Machine-learning estimates, not calculations

When a Ge_Si-Ti_Hf pair in hafnium(IV) silicate (HfSiO4) in I41/amd, #141 is calculated with ML-HSE06 (remark: shallow levels aren't counted), the transition level above valence band (+1/0) is 0.25 eV.
We ran ML-HSE06 on Te on O's site next to interstitial Be in bixbyite In2O3 in Ia-3 and found that its binding energy (positive if they attract) (Fermi level at mid-gap) is 0.2 eV.
When a Re_Mo-Si_S pair in 2H-moly disulfide in P63/mmc, #194 is calculated with estimated HSE06, the binding energy (positive if they attract) (between neutral defects) is 1.19 eV.
When a Hf_Al-Ni_i pair in theta-aluminum(III) oxide in C2/m, #12 is calculated with surrogate HSE06 (remark: shallow levels aren't counted), the transition level above valence band (+1/0) is 5.33 eV.